Values estimated by a neural network for real and hypothetical materials (not calculations).

With ML-HSE06 on a learned potential's paths, we obtain for Se vacancy migration in La2Se3 (Pnma, No. 62) (ion charge: -2, path: the easiest) an E_mig of 0.88 eV.
Calculations on Al migration by the vacancy mechanism in CuCdAlTe3 (Cc) (charge: 3, path: the easiest) with ML-HSE06 on a learned potential's paths yield an E_mig of 1.22 eV.
With ML-HSE06 on a learned potential's paths, we obtain for Mo migration by the vacancy mechanism in YZn2MoO6 (P42/n) (charge: 2, path: the easiest) an E_mig of 2.33 eV.
Calculations on Au_i migration in Zr4Zn3Fe6Rh2Au (P6_3/mmc, No. 194) (path: the easiest) with ML-r2SCAN on a learned potential's paths yield an E_mig of 0.70 eV.